These calculated values have been blurred a little, so none is exact

Q: What does approximate HSE06 give for interstitially diffusing Ru, q = +3 in ZnO (wurtzite, unpaired electrons: 1) (remark: The search reached its limit of time before it had tried every likely hop, so a lower path is likelier than usual)?
A: The long-range migration barrier (in all three dimensions) is 1.69 eV.